Estimates for ideal, clean interfaces

Crystal & Functional & Remark & Work of separation [J/m²] \\
\hline
Be(0001) on Y-ended YB2(11−21) (aluminium diboride structure) & estimated r2SCAN+rVV10 & this method has passed no lab check, and failed one on pairs that react & 1.71 \\
I4/mcm Mo2B(211) on P4/mmm TiAlN2(110) [rock salt (100)] & estimated r2SCAN+rVV10 & - & 2.54 \\
Fm-3m BaS(100) on Pnma Sr3SiO(010) & estimated r2SCAN+rVV10 & - & 0.61 \\
orthorhombic LaYO$_3$ (100) deposited on orthorhombic ScAlN$_2$ (010) [wurtzite (10-10)] & estimated r2SCAN+rVV10 & - & 1.79 \\
hexagonal Pt$_2$B (0001) deposited on tetragonal Mn$_2$Au (103) & estimated r2SCAN+rVV10 & - & 3.57 \\
Fddd TiSi2(111) on P63/mmc Ru(10-10) & estimated r2SCAN+rVV10 & - & 4.74 \\
Fm-3m Co2MnSn(100) on Fdd2 Sr3As4(110) & estimated r2SCAN+rVV10 & this method failed a lab check: work of separation & 2.38 \\
cubic Cu (111) deposited on tetragonal BaHI (001) & estimated r2SCAN+rVV10 & this method failed a lab check: work of separation & 0.43 \\
hexagonal ThIr$_5$ (10$\bar{1}$0) deposited on cubic ScB$_{12}$ (110) & estimated r2SCAN+rVV10 & - & 4.25 \\
hexagonal AlB$_2$ (10$\bar{1}$1) deposited on orthorhombic Rh$_2$O$_3$ (001) & estimated r2SCAN+rVV10 & this method failed a lab check: work of separation & 3.64 \\
hexagonal Pt$_2$Si$_3$ (10$\bar{1}$0) deposited on orthorhombic Bi$_2$O$_2$S (110) & estimated r2SCAN+rVV10 & this method failed a lab check: work of separation & 1.28 \\
I4/mmm La2BiO2(101) on Fm-3m ZrN(100) & estimated r2SCAN+rVV10 & - & 1.28 \\